Surrogate-model predictions for materials that may not exist

We ran ML-r2SCAN on SrCaNi4B4N2 (P4/mmm) and found that its plasma frequency is 3.77 eV.